Surrogate-model predictions for real and hypothetical materials (not first-principles results)

Calculations on HfTe₃(001) on top of triclinic HfZrO₄(001) [baddeleyite (001)] with ML-r2SCAN+rVV10 with HSE06 band edges (remark: this method failed a lab check) yield a Schottky barrier height for electrons of 2.5 eV.
Calculations on the neutral v_{Al} defect in trigonal Al2 Li1 Rh1 (space group P-3m1, trigonal) (μ_Al at the Al-rich limit) with ML-r²SCAN yield a ΔEf of 2.1 eV.
With ML-r2SCAN on a learned potential's paths, we obtain for migration of the Co vacancy in orthorhombic B4 Co6 Hf1 La1 (space group Pmmm, orthorhombic) (path: the easiest) an Em of 2.4 eV.
Calculations on a (100) slab of orthorhombic N6 Si2 Sn3 Ti1 (space group Pna2₁, orthorhombic) with ML-r²SCAN yield an ionization energy of 4.9 eV.
With ML-HSE06, we obtain for the (210) surface of BeAlBO4 (space group Pc) (from the bulk band edges) an ionization energy of 8.9 eV.
With ML-r2SCAN+rVV10, we obtain for orthorhombic B4 Cl1 H2 N3 O2 (space group Pna2₁, orthorhombic) a conduction-band effective mass of 1.2 m0.
With ML-r2SCAN+rVV10 with HSE06 band edges, we obtain for MgSe₂(100)/Y₂O₃(110) a valence band offset (MgSe₂ relative to Y₂O₃) of 1.9 eV.
Calculations on amorphous Si0.8Sc0.2O1.9 on 4H-SiC with ML-r2SCAN with hybrid band edges (remark: a learned potential made the glass; this method failed a lab check) yield a conduction band offset (Si₀.₈Sc₀.₂O₁.₉ relative to 4H-SiC) of 2.7 eV.
Calculations on tetragonal Cu1 Ga1 Pt1 (space group I4mm, tetragonal) with ML-r²SCAN yield an incompressibility of 177 GPa.
With an ML model of a learned potential, we obtain for amorphous arsenic-selenium-sulfur (13 at.% As, 70 at.% Se and 17 at.% S) a density of 3.8 g/cm3.
Calculations on cobalt-iron-boron glass (60 at.% Co, 32 at.% Fe and 8 at.% B) with ML-r²SCAN (remark: a learned potential made the glass; the modulus is about 15% above a fully relaxed glass's) yield a Young's modulus of 160 GPa.
With ML-r2SCAN+rVV10 with HSE06 band edges, we obtain for Sb(0001) on MgO(001) (rock salt structure) a Schottky barrier height for electrons of 4.5 eV.
With ML-r²SCAN, we obtain for Mg at infinite dilution in cubic cobalt metal (space group I-43m, cubic) a ΔH_sol (elemental solute reference) of 0.6 eV.
Calculations on trigonal Ba7 O88 Sn1 Ta32 (space group P312, trigonal) with ML-r²SCAN yield a predicted bandgap of 3.0 eV.
With an ML model of a dielectric-dependent hybrid with spin–orbit coupling, we obtain for an AgNbO₃/SrTi₀.₇₅Ge₀.₂₅O₃ heterostructure, pseudomorphic on Ba₀.₅Ca₀.₅Hf₀.₂₅Sn₀.₇₅O₃(001) (remark: this method failed a lab check) a conduction band offset (SrTi₀.₇₅Ge₀.₂₅O₃ relative to AgNbO₃) of 0.7 eV.
Calculations on a two-layer HgBi₂S₄ slab with ML-r2SCAN+rVV10 (remark: this method failed a lab check) yield an interfacial work of separation of 0.50 J m-2.
Calculations on the Li_{Sr} defect in orthorhombic La1 S5 Sc1 Sr2 (space group Cmc2₁, orthorhombic) (growth conditions most conducive to defect formation) with ML-r2SCAN with HSE06 band edges (remark: further charges may be stable) yield a formation energy for EF in the middle of the band gap of 0.7 eV.
Calculations on orthorhombic Ga4 Sr7 Zn9 (space group Fmm2, orthorhombic) with ML-r²SCAN yield a plasma frequency ωp of 2.9 eV.
With ML-r²SCAN, we obtain for trigonal C1 N4 Zr2 (space group P-3m1, trigonal) an average LTC at 300 K excluding isotope scattering, from r2SCAN Boltzmann transport calculations of 4 W/m·K.
Calculations on C16H13NO4S (space group P-1) with ML-r²SCAN yield an optical dielectric constant calculated with r2SCAN of 3.0.
Calculations on hexagonal Ag1 Na1 O8 Sc2 Zn4 (space group P6₃/mmc, hexagonal) with ML-r²SCAN yield a G of 46 GPa.
Calculations on the N_{O} defect in orthorhombic Mg2 O3 Zn1 (space group Cmc2₁, orthorhombic) with ML-r2SCAN with HSE06 band edges (remark: further charges may be stable) yield a (0/-) CTL above the VBM of 2.6 eV.
Calculations on Scᵢ migration in monoclinic Mo1 O6 Sc2 (space group Pc, monoclinic) (ion charge: 2, path: the easiest) with ML-r2SCAN on a learned potential's paths yield an Em of 1.2 eV.
With ML-r2SCAN+rVV10, we obtain for tetragonal Cd2 K6 Mg1 Pb3 S12 (space group P-4, tetragonal) a predicted bandgap of 1.5 eV.
Calculations on amorphous SiO2/HfO2 with an oxide layer of 50% Tb and 50% Nb, at 10.9×10¹⁴ cations/cm² with ML-r²SCAN (remark: a learned potential made the glass; this method failed a lab check; the HfO2 is largely crystalline) yield a threshold voltage shift ΔVth of -0.19 V.
Calculations on the Pt host with Hf solute at T = 900 K with ML-r²SCAN yield a grain boundary segregation free energy of 0.0 eV.
Calculations on ScGeNbO6 (space group P-31m) (temperature: 300) with ML-r²SCAN yield an average LTC at 300 K excluding isotope scattering, from r2SCAN Boltzmann transport calculations of 8 W/m·K.
With ML-r2SCAN+rVV10 with HSE06 band edges, we obtain for Y₂SiO₅(11-1)/KAgO(101) a valence band offset (Y₂SiO₅ relative to KAgO) of -1.4 eV.
Calculations on K2LiRhF6 (space group Fm-3m) with ML-r²SCAN yield a conduction-band effective mass of 2.3 m0.
With ML-r²SCAN, we obtain for orthorhombic H5 K1 Li2 Ni1 (space group Cmcm, orthorhombic) an ε(0) of 10.
With ML-PBEsol, we obtain for hexagonal Gd1 Ir4 Pt1 Zn1 (space group P6₃/m, hexagonal) an intrinsic resistivity at 300 K of 73 micro-ohm cm.
With ML-r²SCAN, we obtain for orthorhombic Mn6 Sc1 Se12 Y2 (space group Cmcm, orthorhombic) an incompressibility of 62 GPa.